Estimates from a network trained on simulations for real and hypothetical materials (not simulated directly):

ML-r²SCAN run on Mg8Ga2Sn in C2/m finished: elastic anisotropy index Aᵁ = 0.77
ML-r²SCAN run on TbIr2P6 in Immm finished: elastic anisotropy index Aᵁ = 0.42
ML-r²SCAN run on Cr5Se6 in Pbcn finished: elastic anisotropy index Aᵁ = 0.245
ML-r²SCAN run on Hf8BN7 in Fm-3m finished: elastic anisotropy index Aᵁ = 0.131
ML-r²SCAN run on Ba4Ca2Np3Al3O18 in C2 finished: elastic anisotropy index Aᵁ = 0.202
ML-r2SCAN+rVV10 run on Cs3ErCl6 in P2_1/c finished: elastic anisotropy index Aᵁ = 0.70
ML-r²SCAN run on PbSe3O4F6 in Fm-3m finished: elastic anisotropy index Aᵁ = 1.07
ML-r²SCAN run on RhPd2Sn4 in R-3m finished: elastic anisotropy index Aᵁ = 0.84
ML-r²SCAN run on La4TaZn2Bi2Pd13 in I4mm finished: elastic anisotropy index Aᵁ = 0.45
ML-r²SCAN run on Al14In9Ni3Bi5 in P4/nmm finished: elastic anisotropy index Aᵁ = 0.43
ML-r2SCAN+U run on CuZnO2 in C2 finished: elastic anisotropy index Aᵁ = 1.66
ML-r²SCAN run on ScZnAu4 in P4/mmm finished: elastic anisotropy index Aᵁ = 3.1